According to ML-r2SCAN meta-GGA, O and Mo on each other's sites in Pb3Mo2O9 in R-3m (charge: 0) has a formation energy of a close antisite pair of 7.89 eV.
At the ML-HSE06 hybrid DFT level, the (111) facet of orthorhombic SrTi2O5 in Cmmm, orthorhombic (from the bulk band edges) shows a valence band maximum below the vacuum level of 6.67 eV.
According to ML-r²SCAN+rVV10 with HSE06 band edges, Ia-3 AgSbF6(110) on Fm-3m SrSe(100) has a valence band lineup (AgSbF6 measured from SrSe) of -2.51 eV.
At the ML-r2SCAN meta-GGA level, rhombohedral Ti5O(PO4)6 in R-3, rhombohedral shows an average linear thermal expansion coefficient at 300 K of 4.4 ppm/°C.
At the ML-r²SCAN+rVV10 with HSE06 band edges level, RuAl(110) on LaInO3(100) (orthorhombic perovskite structure) shows a ΦBn of 1.30 eV.
According to ML-r²SCAN+rVV10, triclinic Sr2SiSe4 in P-1, triclinic has a hole effective mass of 1.34 m_e.
According to ML-r2SCAN meta-GGA, beryllium in titanium at 900 K has a grain boundary segregation free energy of -0.38 eV.
According to ML-HSE06 hybrid DFT, monoclinic Cs3Na3CaBr8 in P2_1, monoclinic has a predicted VBM–CBM gap of 5.47 eV.